Machine-learning estimates, not calculations

| formula | method | remark | work of separation [J/m²] |
|---|---|---|---|
| I4/mcm Ir3Si(001) on P6/mmm ZrB2(0001) | ML-predicted r2SCAN+rVV10 | - | 6.52 |
| Pm-3m HfIr3 (100)/Amm2 BaTiO3 (100) stack | ML-predicted r2SCAN+rVV10 | this method failed a lab check: work of separation | 3.44 |
| Pnma ScAlO3 (100)/I-42d SiO2 (001) stack | ML-predicted r2SCAN+rVV10 | - | 2.57 |
| P4132 Ta3Al2C (110)/Pm-3m YbPd (110) stack | ML-predicted r2SCAN+rVV10 | - | 2.9 |
| Fd-3m LaPt2(100) on Pnma Sr2Sn(001) | ML-predicted r2SCAN+rVV10 | this method failed a lab check: work of separation | 1.73 |
| Au (001) coating on anti-anatase-structured Mo2N (001) | ML-predicted r2SCAN+rVV10 | this method has passed no lab check, and failed one on pairs that react | 2.74 |
| Fm-3m Ac (111)/P63mc MoN (10-10) stack | ML-predicted r2SCAN+rVV10 | - | 2.65 |
| P6/mmm MgB2 (10-10)/R-3c Al2O3 (0001) stack | ML-predicted r2SCAN+rVV10 | this method failed a lab check: work of separation | 1.66 |
| P63/mmc Pm (0001)/P63mc AlN (10-10) stack | ML-predicted r2SCAN+rVV10 | this method failed a lab check: work of separation | 2.27 |
| I4/mmm TiAl3 (112)/R3m NiS (10-11) stack | ML-predicted r2SCAN+rVV10 | - | 2.56 |
| Fd-3m LaNi2(111) on P6/mmm SrPd5(10-10) | ML-predicted r2SCAN+rVV10 | - | 4.03 |
| Pmmn Cu3Al(100) on P63/mmc Cd(10-10) | ML-predicted r2SCAN+rVV10 | - | 1.87 |
| Fm-3m Co2FeAl (110)/Pmc21 ScAlN2 (110) [wurtzite (10-10)] stack | ML-predicted r2SCAN+rVV10 | this method failed a lab check: work of separation | 1.95 |
| Fm-3m ScS (100)/Cmcm NaAlF4 (010) stack | ML-predicted r2SCAN+rVV10 | this method failed a lab check: work of separation | 0.26 |
| C2/m Ni3Sn4(001) on Pmmn Ag3Sn(100) | ML-predicted r2SCAN+rVV10 | - | 1.64 |
| P-3m1 Sb2Te (0001)/Pmn21 Cu2MgSiS4 (010) stack | ML-predicted r2SCAN+rVV10 | this method failed a lab check: work of separation | 0.3 |